filled skutterudite EuFe$_4$Sb$_{12}$(100) surface
functional: ML-r2SCAN+rVV10
surface energy γ: 0.93 J/m2

cubic CdAsSe in #198
functional: ML-DFT-r2SCAN
intrinsic resistivity at 300 K: 61 micro-ohm cm

Hf6Ni2S in C2/m, (10-1) surface
functional: ML-DFT-r2SCAN
vacuum work function: 3.79 eV

Ba5Sb3Cl in I4/mcm, Cl migration by the vacancy mechanism, charge: -1, path: the easiest
functional: ML-HSE06 on a learned potential's paths
diffusion energy barrier: 1.96 eV

monoclinic Ag$_2$Hg$_2$AlV$_3$O$_{12}$(101) surface in #9
functional: ML-DFT-r2SCAN
ionisation energy: 6.54 eV

monoclinic sodium bismuth yttrium telluride Na$_3$Bi$_2$YTe$_6$ in #12
functional: ML-r2SCAN+rVV10
heat of formation: -0.95 eV per atom

amorphous Sn46Ga24Si21Zn9 oxide
functional: ML-r2SCAN+rVV10
remark: a learned potential made the glass
density: 5.30 g cm⁻³

CaZn2Cd in Fm-3m, (110) surface
functional: an ML model of the study of adsorption in HSE06 (starting from r2SCAN's structures)
CO adsorption energy (HSE06): -0.72 eV

AlInAs$_2$(100) [zincblende (110)] on top of NaF(100)
functional: ML-r2SCAN+rVV10 with HSE06 band edges
ΔE$_v$ (AlInAs$_2$ relative to NaF): 5.42 eV

orthorhombic Ba-Y-Cu compound BaYCu$_4$(110) surface in #47
functional: an ML model of the study of adsorption in HSE06+D4 (starting from r2SCAN's structures)
energy change on oxygen adsorption using the HSE06 hybrid functional with Grimme's D4 dispersion: -1.91 eV

tetragonal magnesium platinum molybdenum oxide MgPtMoO$_6$(100) surface in #141, from the bulk band edges
functional: ML-r2SCAN+U
ionisation energy: 7.12 eV

monoclinic scandium gallium aluminum nitride ScGa$_7$Al$_{24}$N$_{32}$ in #8
functional: ML-rev-vdW-DF2
heat of formation: -1.36 eV per atom

Hf2Ni on AlN(0001)
functional: ML-r2SCAN with HSE06 band edges
remark: this method failed a lab check
Φ$_{Bn}$: 2.83 eV

HfSe$_2$(0001)/PdCoO$_2$(01$\bar{1}$5) stack
functional: ML-r2SCAN+rVV10
remark: this method failed a lab check
work of interfacial separation: 0.98 J/m2

rhombohedral scandium indium chromium oxide ScIn$_2$CrO$_6$(11$\bar{2}$0) surface in #146, from the bulk band edges
functional: ML-r2SCAN+U
ionisation energy: 6.38 eV

Nb14Ag7SnSb2 in Cmmm
functional: ML-DFT-r2SCAN
heat of formation: -0.03 eV per atom